Machine-learning estimates, not calculations

* monoclinic HfO2, Li_i interstitial beside a Nb_Hf substitution: ML-estimated HSE06 binding energy when E_F lies at the conduction band's bottom 0.12 eV
* 4H-SiC in P63mc, substitutional Cd on the Si site with substitutional Ga on the Si site as its nearest neighbour: surrogate HSE06 E_B (neutral) 0.38 eV